These calculated values have been blurred a little, so none is exact.

In the approximate r²SCAN description of zirconium in ruthenium at 850 K, the free energy of segregation to grain boundaries is -0.47 eV.
For the metastable transition level below conduction band (+1/0) for the fluorine-carbon pair (FO–CO) in polar orthorhombic hafnium oxide (Pca2_1, #29), the approximate HSE06 value is 2.92 eV.
What does approximate r²SCAN give for the activation energy of diffusion of migration of the Ti(Pt)–Vac(Pt) pair in fcc platinum (Fm-3m, #225) (remark: The lowest form has the vacancy as far from the guest as the definition allows, so they may repel, and be kept together only by the definition)? 2.22 eV.
Approximate r²SCAN puts the top of the highest hop in which the guest moves for migration of the As(N)–Vac(N) pair in WC-type tantalum nitride (P-6m2, #187) at about 4.55 eV.
Density functional theory with approximate HSE06 puts the segregation energy (from the interior of Si0.25Ge0.75) for In_Ge or In_Si at the Ge/Si0.25Ge0.75(001) heterointerface (1.59 × 10¹⁴ atoms per square centimeter) (remark: the alloy is an ordered stand-in) at about -0.15 eV.
For the valence offset (film less substrate) of P63/mmc MoS2(0001) on I4/mcm SrS2(112), approximate r²SCAN+rVV10 with HSE06 band edges yields -0.71 eV.
The approximate r²SCAN+rVV10 with HSE06 band edges valence offset (film less substrate) for I-42m Cu2CdSnTe4(101) on P42/nmc HfO2(101) is 3.24 eV.
Approximate r²SCAN with HSE06 band edges puts the electron barrier for a film of Gd3Si5 on Si(100), with interfacial Zr (remark: this method failed its lab check; 4f levels left out) at about 0.8 eV.
The approximate r²SCAN number for the binding energy (positive if they attract) (v_Si(-2) + v_Si(-1) → v_Si–v_Si(-3)) of a silicon divacancy (VSi–VSi) in 4H-silicon carbide (remark: v_Si–v_Si(-3) can rearrange into a lower defect; the host may rearrange around v_Si–v_Si(-3); v_Si can rearrange into a lower defect) is -0.55 eV.
For the hole barrier from the first layer into the second of the Al0.75In0.25N/GaN heterojunction, pseudomorphic on GaN(0001) (remark: this method failed a lab check: barrier for holes), approximate HSE06 + spin-orbit coupling yields about -0.13 eV.
The approximate r²SCAN+rVV10 with HSE06 band edges hole barrier from the lower sheet into the upper for a PtSeS/WS2 van der Waals heterostructure (remark: this method failed a lab check: barrier for holes) is about 0.54 eV.
For Mg in place of Al or Ga at the interface of Al0.25Ga0.75N on GaN(0001) (2.85×10¹⁴ per cm²), the segregation energy (from the interior of Al0.25Ga0.75N) at the approximate r²SCAN level of theory is 0.0 eV.
Evaluating the migration barrier (along [0 1 0]) for Au migration by the interstitial mechanism in Ga2O3 (C2/m, β-phase, charge +1) with approximate r²SCAN gives about 0.99 eV.
Using approximate HSE06, we find that the binding energy (positive if they attract) (Cd_Ga(-1) + v_P(+3) → Cd_Ga–v_P(+2)) for the vacancy-cadmium pair (VP–CdGa) in zinc-blende gallium phosphide (remark: v_P can rearrange into a lower defect) is 1.3 eV.
The approximate r²SCAN activation energy of diffusion for migration of the Zn(Au)–Vac(Au) pair in fcc gold (Fm-3m, #225) is about 0.59 eV.
